Estimates, from a fitted model

For each compound: ML-estimated thermal conductivity λ [W m⁻¹ K⁻¹]; ML-estimated heat of formation [eV/atom]
cadmium tin nitride | 29.4, 0.06
Zn0.84Sr0.004Be0.036Mg0.12Se | 3.41, -0.94
palladium(II) hexafluoroantimonate | 2.08, -2.18
monoclinic FeP2H4NO7 (P2_1/c, monoclinic) | 1.96, -1.63
CuIr2RuS6 | 4.67, -0.49
Sm4Ag3Bi3S3O9 | 1.16, -2.06
CdOsO3 | 4.51, -1.19
SrBaBiSe3F | 0.67, -1.95